Machine-learning estimates, not calculations

Task: estimate the ML-HSE06 result for substitutional Li on the Zr site immediately neighbouring a single Sc atom replacing Zr in m-ZrO2.
Answer: energy released by the reaction Li_Zr(+1) + Sc_Zr(-1) → Li_Zr–Sc_Zr(0) 0.76 eV

Q: What does ML-predicted HSE06 give for one Sr atom in place of a host Sc atom and a single Li atom replacing Sc on neighbouring sites in bixbyite Sc2O3 (remark: shallow levels aren't counted)?
A: The E(-1/-2) − E_VBM is 1.74 eV.

Task: estimate the surrogate HSE06 result for Li at an interstitial site paired with the Nb_Al substitutional defect at nearest-neighbour distance in θ-Al2O3.
Answer: pair binding energy at total charge +2 -0.42 eV

Q: What does ML-predicted HSE06 give for the nearest-neighbour configuration of Pd at a site normally held by Si and N occupying one C site in 3C-SiC in F-43m?
A: The binding energy of the 0 complex is 1.17 eV.